Machine-learning estimates for real and hypothetical materials (not simulated directly)

HfTa2Nb3 (P4/mmm)
functional: ML-DFT (r2SCAN)
bulk modulus: 160 GPa

Mn2CdS3 (Cc, No. 9)
functional: ML-r2SCAN+rVV10, quasi-harmonic to first order
mean linear thermal expansion at 300 K by r2SCAN: 3.7 10⁻⁶/K